cubic strontium fluoride (111) on half-Heusler HoNiSb(110) was studied in ML-r²SCAN+rVV10 (remark: this method failed a lab check), where its interfacial work of separation equals 0.8 J/m^2.

Within ML-r²SCAN+rVV10, rutile ruthenium dioxide (110) on hexagonal copper scandium oxide (10-10) (remark: this method failed a lab check) is found to have an interfacial work of separation of 1.4 J/m^2.

Within ML-r²SCAN+rVV10, L21 Co2MnGe(100) on cubic scandium antimonide (100) (remark: this method failed a lab check) is found to have an interfacial work of separation of 3.0 J/m^2.

tetragonal silver indium selenide (110) on hexagonal copper aluminum oxide (10-10), lattice match 2 was studied in ML-r²SCAN+rVV10 (remark: this method failed a lab check), where its interfacial work of separation equals 0.6 J/m^2.

Within ML-r²SCAN+rVV10, L-Mg2NF(001) on orthorhombic calcium chloride (010) (remark: this method failed a lab check) is found to have an interfacial work of separation of 0.4 J/m^2.

Within ML-r²SCAN+rVV10, R-3m Bi(01-12) on P63/mmc WS2(0001) (remark: this method failed a lab check) is found to have an interfacial work of separation of 0.3 J/m^2.

Within ML-r²SCAN+rVV10, Pmmn Cu3Ge(100) on P63/mmc Ru(0001) (remark: this method failed a lab check) is found to have an interfacial work of separation of 4.0 J/m^2.

rhombohedral boron subphosphide (10-11) on rock-salt terbium nitride (100), lattice match 2 was studied in ML-r²SCAN+rVV10 (remark: this method failed a lab check), where its interfacial work of separation equals 1.4 J/m^2.

orthorhombic nickel monosilicide (111) on tetragonal palladium sulfide (001) was studied in ML-r²SCAN+rVV10 (remark: this method failed a lab check), where its interfacial work of separation equals 2.4 J/m^2.

silicon carbide (110) [F-43m] on orthorhombic germanium selenide (100) was studied in ML-r²SCAN+rVV10 (remark: this method failed a lab check), where its interfacial work of separation equals 1.3 J/m^2.

cubic thallium hexachloroplatinate (111) on rhombohedral aluminum fluoride (11-20), lattice match 2 was studied in ML-r²SCAN+rVV10 (remark: this method failed a lab check), where its interfacial work of separation equals 0.3 J/m^2.

Within ML-r²SCAN+rVV10, cubic ScPd3(110) on eulytite-type bismuth germanate (100), lattice match 2 (remark: this method failed a lab check) is found to have an interfacial work of separation of 2.2 J/m^2.

Within ML-r²SCAN+rVV10, tetragonal BST50(100) [perovskite (110)] on hexagonal manganese antimonide (10-10), lattice match 2 (remark: this method failed a lab check) is found to have an interfacial work of separation of 0.8 J/m^2.

indium monoselenide (0001) [P6_3/mmc] on tetragonal Rb2CaH4(001) was studied in ML-r²SCAN+rVV10 (remark: this method failed a lab check), where its interfacial work of separation equals 0.2 J/m^2.

Within ML-r²SCAN+rVV10, WC-type molybdenum phosphide (10-11) on monoclinic AlGa3N4(010) [wurtzite (11-20)] (remark: this method failed a lab check) is found to have an interfacial work of separation of 2.2 J/m^2.

Within ML-r²SCAN+rVV10, trigonal barium zincate (0001) on hexagonal boron nitride (0001) (remark: this method failed a lab check) is found to have an interfacial work of separation of 0.6 J/m^2.

Within ML-r²SCAN+rVV10, Pm-3m TiIr3(111) on P-3m1 SnS2(0001) (remark: this method failed a lab check) is found to have an interfacial work of separation of 2.4 J/m^2.

hexagonal boron nitride (0001) on rhombohedral arsenic(0001) was studied in ML-r²SCAN+rVV10 (remark: this method failed a lab check), where its interfacial work of separation equals 0.3 J/m^2.

Pbca ZnAs(100) on Pm-3m VTc(111) was studied in ML-r²SCAN+rVV10 (remark: this method failed a lab check), where its interfacial work of separation equals 3.2 J/m^2.

Within ML-r²SCAN+rVV10, orthorhombic strontium metavanadate (100) on cubic strontium oxide (100) (remark: this method failed a lab check) is found to have an interfacial work of separation of 0.4 J/m^2.

I4/mmm K2MgH4(001) on I4/mmm Sr2ZnN2(001) was studied in ML-r²SCAN+rVV10 (remark: this method failed a lab check), where its interfacial work of separation equals 0.5 J/m^2.

cubic iridium(100) on trigonal Ti3O(0001), lattice match 2 was studied in ML-r²SCAN+rVV10 (remark: this method failed a lab check), where its interfacial work of separation equals 7.0 J/m^2.

Within ML-r²SCAN+rVV10, cubic KHgF3(100) on cubic strontium sulfide (100) (remark: this method failed a lab check) is found to have an interfacial work of separation of 1.6 J/m^2.

monoclinic HZO(001) [ferroelectric hafnia (100)] on cubic iron monosilicide (100) was studied in ML-r²SCAN+rVV10 (remark: this method failed a lab check), where its interfacial work of separation equals 1.9 J/m^2.

Within ML-r²SCAN+rVV10, monoclinic CuAl(11-2) on cubic aluminum antimonide (110) (remark: this method failed a lab check) is found to have an interfacial work of separation of 1.4 J/m^2.

Within ML-r²SCAN+rVV10, B20 PdGa(111) on rhombohedral SnSb2Te4(0001) (remark: this method failed a lab check) is found to have an interfacial work of separation of 1.1 J/m^2.

Within ML-r²SCAN+rVV10, P21/m HfTe3(001) on Pm-3m HoRh(110) (remark: this method failed a lab check) is found to have an interfacial work of separation of 1.6 J/m^2.

Within ML-r²SCAN+rVV10, cubic niobium nitride (100) on rhombohedral KErTe2(10-11) (remark: this method failed a lab check) is found to have an interfacial work of separation of 0.5 J/m^2.

P-3m1 SnSe2(0001) on I-42d ZnCN2(110) was studied in ML-r²SCAN+rVV10 (remark: this method failed a lab check), where its interfacial work of separation equals 0.2 J/m^2.

Within ML-r²SCAN+rVV10, Cmce Bi2TeO6(010) on P63mc ZnO(11-20) (remark: this method failed a lab check) is found to have an interfacial work of separation of 2.2 J/m^2.

tetragonal cadmium diarsenide (100) on cubic barium sulfide (100) was studied in ML-r²SCAN+rVV10 (remark: this method failed a lab check), where its interfacial work of separation equals 0.5 J/m^2.

Within ML-r²SCAN+rVV10, P63/mmc WS2(0001) on C2/c SrGa4O7(110) (remark: this method failed a lab check) is found to have an interfacial work of separation of 0.4 J/m^2.